Machine-learning estimates, not calculations

P63/m Si3N4(0001) on P-3m1 MgBr2(0001); estimated r2SCAN+rVV10; ideal work of separation: 0.27 J/m^2
Zr(0001) deposited on LaScO3(100) (orthorhombic perovskite structure); estimated r2SCAN+rVV10 (remark: this method failed a lab check: a work of adhesion's change between two substrates); ideal work of separation: 2.16 J/m^2
SrMnO3(100) (Pm-3m) on a PrAlO3(01-12) (R-3c) substrate; estimated r2SCAN+rVV10; ideal work of separation: 2.45 J/m^2
YNi2(111) (Fd-3m) on a CoSn(0001) (P6/mmm) substrate; estimated r2SCAN+rVV10; ideal work of separation: 3.93 J/m^2
GeO2(100) (P42/mnm) on a NaI(100) (Fm-3m) substrate; estimated r2SCAN+rVV10; ideal work of separation: 0.36 J/m^2
Cu(111) on WSi-ended W5Si3(110) (W5Si3 structure); estimated r2SCAN+rVV10 (remark: this method has passed no lab check, and failed one on pairs that react); ideal work of separation: 3.85 J/m^2
ThSiO4(110) (I41/amd) on a LiCl(100) (Fm-3m) substrate; estimated r2SCAN+rVV10; ideal work of separation: 0.61 J/m^2
WC(10-10) (P-6m2) on a CuCl(110) (F-43m) substrate; estimated r2SCAN+rVV10 (remark: this method failed a lab check: work of separation); ideal work of separation: 1.33 J/m^2